Task: estimate the ML-DFT (r2SCAN) result for the (011) K6Bi2O surface (No. 38).
Answer: surface formation energy 0.24 J/m²

Task: estimate the ML-DFT (r2SCAN) result for a single Rh ↔ Ni site swap in Ni3Rh (No. 221) (charge: 0).
Answer: defect formation energy E_form of a closely spaced antisite pair 0.05 eV

Task: estimate the ML-r2SCAN+rVV10 with HSE06 band edges result for cubic TaC(100) on top of chalcopyrite AgGaTe2(101) (remark: this method failed a lab check).
Answer: electron injection barrier 0.52 eV

Task: estimate the ML-HSE06+SOC result for the InAlAs (In fraction 0.6875)/InP heterojunction grown on ZnSe(001) (remark: this method failed a lab check).
Answer: valence band offset of In0.6875Al0.3125As with respect to InP 0.39 eV